# A fitted model's guesses for known or invented materials (not simulated directly)

We ran ML-r²SCAN on C6H5IN2O2 in P-1 and found that its electronic permittivity is 3.3.
When Cs2SiAs2 in Ibam is calculated with ML-r²SCAN and r²SCAN+rVV10, the electronic permittivity is 5.6.